According to ML-r²SCAN with hybrid band edges, the a-Ti₀.₈Ga₀.₂S₁.₉/4H-SiC insulator-semiconductor interface (remark: a learned potential made the glass; this method failed a lab check) has a ΔEc (Ti₀.₈Ga₀.₂S₁.₉ relative to 4H-SiC) of 0.13 eV.
At the ML-r²SCAN with hybrid band edges level, the a-Zn₀.₇Zr₀.₃O₁.₃/gallium nitride insulator-semiconductor interface (remark: a learned potential made the glass; this method failed a lab check) shows a ΔEc (Zn₀.₇Zr₀.₃O₁.₃ relative to GaN) of 0.32 eV.